Estimates from a network trained on simulations for known or invented materials (not first-principles results).

When C18H20F2NiO4 (Pbca) is calculated with ML-r²SCAN+rVV10, the electron effective mass m* is 12.5 m_e.
When Ra3U3P6SeS20 (P6322) is calculated with ML-r²SCAN+rVV10, the electron effective mass m* is 22.9 m_e.
When BaF6InMo (P-3) is calculated with ML-r²SCAN+U, the electron effective mass m* is 0.84 m_e.
We ran ML-r²SCAN on O6RhSnTa (P-31c) and found that its electron effective mass m* is 0.98 m_e.
When Li2NiCoF6 (R3) is calculated with ML-r²SCAN+U, the electron effective mass m* is 32 m_e.
We ran ML-r²SCAN on Ba3O6PbRu (R-3c) and found that its electron effective mass m* is 8.6 m_e.
We ran ML-r²SCAN+rVV10 on MgZn3As4 (P21) and found that its electron effective mass m* is 0.247 m_e.
When O8SrZn7 (P3m1) is calculated with ML-HSE06 with spin-orbit coupling where it matters, over all directions, the electron effective mass m* is 0.255 m_e.
We ran ML-r²SCAN+rVV10 on LiTl2TaS4 (C2) and found that its electron effective mass m* is 1.03 m_e.
We ran ML-r²SCAN+rVV10 on C11H12N2O3Se (P-1) and found that its electron effective mass m* is 5.7 m_e.
When CuI2O6 (P4_32_12) is calculated with ML-r²SCAN+rVV10, the electron effective mass m* is 13.1 m_e.
We ran ML-r²SCAN on Al3Cu4O12Pu (C2) and found that its electron effective mass m* is 6.8 m_e.
We ran ML-r²SCAN on CsLiCrO4 (P21/c) and found that its electron effective mass m* is 16.1 m_e.
We ran ML-r²SCAN on ordered Na2ZnSi0.75Sn0.25S3O (Cc) and found that its electron effective mass m* is 0.41 m_e.
We ran ML-r²SCAN+rVV10 on Br10La6Pt (P-1) and found that its electron effective mass m* is 2.35 m_e.
When Br3La2N (Ibam) is calculated with ML-r²SCAN+rVV10, the electron effective mass m* is 1.43 m_e.
We ran ML-r²SCAN on Sr2CrPbW2O12 (P21/c) and found that its electron effective mass m* is 15.3 m_e.
When Cl6ErKLi2 (Pca2_1) is calculated with ML-r²SCAN, the electron effective mass m* is 5.4 m_e.
We ran ML-r²SCAN on CaNb6O18Y6 (C2/c) and found that its electron effective mass m* is 5.2 m_e.
When ordered Sn0.5Ge0.5Te0.5S0.5 (R3m) is calculated with ML-r²SCAN+rVV10, the electron effective mass m* is 0.276 m_e.
When In2Se2Te (Cc) is calculated with ML-r²SCAN, the electron effective mass m* is 0.150 m_e.
When Rb2InI3F2 (P4/mmm) is calculated with ML-r²SCAN+rVV10, the electron effective mass m* is 0.43 m_e.
When Ca8Ge11MoO32 (C2) is calculated with ML-r²SCAN, the electron effective mass m* is 1.04 m_e.
When HgInLiS6Zn3 (P1) is calculated with ML-r²SCAN, the electron effective mass m* is 0.228 m_e.